Calculated results with some random noise added

Task: estimate the approximate DFT-HSE06 result for the C-C pair (C_O–C_O) in monoclinic HfO₂ (remark: C_O–C_O(+8) may not be converged; the host may rearrange around C_O–C_O(+8); a level of C_O–C_O may be missing).
Answer: binding energy (positive if they attract) (C_O(+4) + C_O(+4) → C_O–C_O(+8)) -2.52 eV